These calculated values have been blurred a little, so none is exact

compound & symmetry & system & theory & remark & result \\
\hline
zinc-blende InP & F-43m & single P vacancy next to the Mg_In substitutional defect & approximate HSE06 & - & fixed-charge binding energy (q = 0) 0.41 eV \\
cubic Y2O3 & Ia-3 & first-neighbour pair formed by the Ge_Y substitutional defect and the Al_Y substitutional defect & approximate HSE06 & - & binding energy (attraction positive) for Al_Y(+1) + Ge_Y(+1) → Al_Y–Ge_Y(+2) 0.48 eV \\
bixbyite In2O3 & Ia-3 & 1NN complex of Mg substituting for In with Al substituting for In & approximate HSE06 & the host may rearrange around Al_In–Mg_In(+2); the host may rearrange around Mg_In(+1) & binding energy (Fermi level at the host's own trapped hole's level) 0.19 eV \\
zinc-blende SiGe & - & V_Ge-O_i pair, an ordered alloy & approximate HSE06 & v_Ge–O_i can rearrange into a lower defect; v_Ge(0) can rearrange into a lower defect & pair binding energy for a Fermi level at the valence band's top 2.65 eV \\
wurtzite AlN & - & nearest-neighbor pair of a Zn atom occupying an Al site and Li at an Al site & approximate HSE06 & - & binding energy (positive if they attract) (Li_Al(0) + Zn_Al(0) → Li_Al–Zn_Al(0)) 0.52 eV \\
beta-Ga2O3 & - & vacancy on the Ga site beside an Al atom occupying a Ga site & approximate HSE06 & Al_Ga–v_Ga can rearrange into a lower defect; v_Ga can rearrange into a lower defect & pair binding energy at total charge -1 -0.06 eV \\
3C-SiC & - & B on Si's site next to B on Si's site & approximate HSE06 & - & binding energy (positive if they attract) (B_Si(-1) + B_Si(-1) → B_Si–B_Si(-2)) -0.61 eV \\
zircon-type HfSiO4 & - & B at a Si site paired with Ti substituting for Hf & approximate HSE06 & - & binding energy of the complex formed via B_Si(-1) + Ti_Hf(-2) → B_Si–Ti_Hf(-3) -0.83 eV \\
Ge-I & - & complex of substitutional C on the Ge sublattice and a C_Ge substitution & approximate HSE06 & - & binding energy associated with C_Ge(0) + C_Ge(0) + 3 e⁻ → C_Ge–C_Ge(-3) -0.62 eV \\
wurtzite GaN & - & Li at a site normally held by Ga and one Li atom in place of a host Ga atom on neighbouring sites & approximate HSE06 & Li_Ga–Li_Ga(-4) may not be converged & defect-pair binding energy for Li_Ga(-2) + Li_Ga(-2) → Li_Ga–Li_Ga(-4) -1.89 eV \\
zinc-blende GaSb & F-43m & Si_Sb-Te_Sb complex & approximate HSE06 & - & binding energy of the pair in charge state 0 0.65 eV \\
corundum (Al2O3) & - & Ge on Al's site next to a vacancy of Al & approximate HSE06 & Ge_Al–v_Al can rearrange into a lower defect; v_Al can rearrange into a lower defect & pair binding energy (Ge_Al(+1) + v_Al(-3) → Ge_Al–v_Al(-2)) 1.92 eV \\
alpha-quartz SiO2 & - & Al_Si-B_Si pair & approximate HSE06 & - & Fermi-level-dependent binding energy at mid-gap -0.68 eV \\
diamond cubic Si & - & Te at a site normally held by Si and Sn on the Si sublattice on neighbouring sites & approximate HSE06 & - & binding energy (positive if they attract) (Fermi level at the conduction band's bottom) 0.17 eV \\
zinc-blende GaAs & F-43m & vacancy on the Ga sublattice directly beside N occupying one As site & approximate HSE06 & v_Ga can rearrange into a lower defect & complex binding energy, N_As(0) + v_Ga(-2) → N_As–v_Ga(-2) 0.28 eV \\
bulk 2H-WS2 & - & nearest-neighbor pair of a H interstitial and a vacancy on the W site & approximate HSE06 & - & binding energy (positive if they attract) (v_W(-1) + H_i(+1) → v_W–H_i(0)) 1.62 eV \\
HfZrO4 & Pc & substitutional Al on the Zr site adjacent to substitutional Y on the Hf site, an ordered alloy & approximate HSE06 & - & binding energy (positive if they attract) (Al_Zr(0) + Y_Hf(0) → Al_Zr–Y_Hf(0)) 1.63 eV \\
zircon, ZrSiO4 & - & Al on Si's site next to La on Zr's site & approximate HSE06 & - & binding energy (positive if they attract) (Al_Si(-1) + La_Zr(-1) → Al_Si–La_Zr(-2)) -0.71 eV \\
monoclinic ZrO2 & P21/c & Y occupying one Zr site as a nearest neighbour of the C_O substitutional defect & approximate HSE06 & - & binding energy of the -3 complex -1.08 eV \\
monoclinic HfO2 & - & Mg on Hf's site next to Si on Hf's site & approximate HSE06 & the host may rearrange around Mg_Hf–Si_Hf(0) & binding energy of the neutral pair 1.57 eV \\
cubic Sc2O3 & Ia-3 & H_i defect in the first coordination shell of the Zr_Sc substitutional defect & approximate HSE06 & - & binding energy of the neutral pair 3.03 eV \\
CaF2 & Fm-3m & nearest-neighbor pair of a vacant fluorine site and a La_Ca substitution & approximate HSE06 & the host may rearrange around La_Ca(-1) & binding energy for La_Ca(-1) + v_F(-1) → La_Ca–v_F(-2) 0.55 eV \\
beta-Si3N4 & P63/m & Mg_Si-H_i pair & approximate HSE06 & - & binding energy of the pair in charge state -1 2.05 eV \\
cuprite Cu2O & - & substitutional Zn on the Cu sublattice beside Zn on the Cu site & approximate HSE06 & - & binding energy (positive if they attract) (Zn_Cu(0) + Zn_Cu(0) → Zn_Cu–Zn_Cu(0)) 1.08 eV \\
cubic diamond (C) & - & Be in place of one C atom next to Mg on the C site & approximate HSE06 & - & binding energy of the neutral pair 6.68 eV \\
sinoite (Si2N2O) & - & first-neighbour pair formed by C on the N sublattice and substitutional Al on the Si site & approximate HSE06 & - & binding energy (positive if they attract) (between neutral defects) 0.44 eV \\
hexagonal La2O3 & - & Ge substituting for La next to an O_i interstitial & approximate HSE06 & the host may rearrange around O_i(+2) & defect-pair binding energy for Ge_La(+1) + O_i(+2) → Ge_La–O_i(+3) -0.35 eV \\
zinc-blende ZnSe & - & Li_Zn-Li_Zn complex & approximate HSE06 & - & binding energy, neutral complex from neutral partners 0.67 eV \\
h-BN & P63/mmc & nearest-neighbor pair of substitutional O on the N sublattice and N in place of one B atom & approximate HSE06 & N_B(+2) may not be converged & binding energy (positive if they attract) (Fermi level at the valence band's top) -1.66 eV \\
B4 ZnO & - & nearest-neighbour configuration of the Ag_Zn substitutional defect and one Li atom in an interstitial position & approximate HSE06 & - & pair binding energy at total charge 0 0.33 eV \\
rock-salt MgO & - & V_O-H_i complex & approximate HSE06 & the atom fills the vacancy & binding energy of the pair in charge state +1 4.13 eV \\